Calculated results with some random noise added

[approximate HSE06] wurtzite GaN [P63mc], P at a site normally held by N with the N_i defect as its nearest neighbour (remark: P_N–N_i(+5) has rearranged away from the named sites; P_N–N_i(+5) may not be converged; P_N–N_i(+3) has rearranged away from the named sites; the host may rearrange around P_N–N_i(+5)): +5/+3 transition level relative to the CBM (downward) = 3.26 eV
[approximate HSE06] diamond, substitutional Ge on the C site directly beside S on the C sublattice: ε(0/-1) referenced to the valence band edge = 4.77 eV